monoclinic Sb$_3$RuRh$_4$O$_{16}$ [#10]; ML-r²SCAN; enthalpy of formation -1.2 eV atom⁻¹
rhombohedral Ni$_3$Sn$_4$ [#166]; ML-r²SCAN; enthalpy of formation -0.2 eV atom⁻¹
triclinic ZnFe$_5$V$_6$O$_{24}$ [#1]; ML-r2SCAN+U; enthalpy of formation -2.0 eV atom⁻¹
orthorhombic Hg$_4$AsCl$_5$ [#65]; ML-r2SCANh; enthalpy of formation -0.7 eV atom⁻¹